Estimated by a model fitted to DFT

ZrO2 (space group P21/c), Te_O with a neighbouring V_O with charge +2, monoclinic / surrogate HSE06 / rate-limiting migration barrier 2.71 eV
zinc-blende AlAs (space group F-43m), S-on-As substitution adjacent to the H interstitial / ML-estimated HSE06 / energy lowering upon pairing, S_As(+1) + H_i(+1) → S_As–H_i(+2) -0.37 eV